Machine-learning estimates, not calculations

crystal & space group & system & method & result \\
\hline
alpha-Al$_2$O$_3$ & #167 & complex formed by Fe on the Al site and Y on the Al site & ML-predicted HSE06 & pair binding energy for Fe$_{Al}$[0] + Y$_{Al}$[0] ⇌ (Fe$_{Al}$–Y$_{Al}$)[0] (positive means attraction) 0.17 eV \\
InGaZnO$_4$ & #10 & complex formed by La on the In site and Ta on the Zn site, an ordered alloy & ML-predicted HSE06 & pair binding energy for p-type limit, E$_F$ = E$_v$ (positive means attraction) -0.01 eV \\